Calculated results with some random noise added

## BN (F-43m), Be on B's site next to Be on B's site
approximate HSE06 results
remark: a level of Be_B–Be_B(0) may be missing
binding energy (positive if they attract) (Be_B(-1) + Be_B(-1) + 2 h⁺ → Be_B–Be_B(0)): 0.65 eV

## monoclinic HfO$_{2}$, pair made of an oxygen vacancy defect and a substitutional barium impurity at the hafnium site
approximate HSE06 results
remark: the host may rearrange around Ba_Hf(0)
binding energy (positive if they attract) (between neutral defects): 7.82 eV

## HfO$_{4}$Zr (Pc), pair made of a substitutional nitrogen impurity at the oxygen site and a substitutional fluorine impurity at the oxygen site, chemically ordered alloy
approximate HSE06 results
binding energy (positive if they attract) (F_O(0) + N_O(-1) → F_O–N_O(-1)): 0.33 eV

## monoclinic Ga$_{2}$O$_{3}$, pair made of a substitutional zinc impurity at the gallium site and a substitutional fluorine impurity at the oxygen site
approximate HSE06 results
binding energy (positive if they attract) (F_O(+1) + Zn_Ga(0) → F_O–Zn_Ga(+1)): 0.59 eV

## α-Al2O3 (R-3c), C on O's site next to interstitial H
approximate HSE06 results
binding energy (positive if they attract) (C_O(+2) + H_i(+1) → C_O–H_i(+3)): 0.02 eV

## wurtzite GaN, pair made of a substitutional beryllium impurity at the gallium site and a substitutional beryllium impurity at the gallium site
approximate HSE06 results
binding energy (positive if they attract) (Be_Ga(-1) + Be_Ga(-1) → Be_Ga–Be_Ga(-2)): -0.77 eV

## 4H-SiC (P63mc), As on Si's site next to vanadium (V, which isn't a vacancy) on Si's site
approximate HSE06 results
binding energy (positive if they attract) (As_Si(+1) + vanadium_Si(0) → As_Si–vanadium_Si(+1)): 0.01 eV

## monoclinic O$_{2}$Zr (P2$_{1}$/c), pair made of a substitutional nitrogen impurity at the oxygen site and a substitutional calcium impurity at the zirconium site
approximate HSE06 results
binding energy (positive if they attract) (Ca_Zr(-2) + N_O(-1) → Ca_Zr–N_O(-3)): -0.52 eV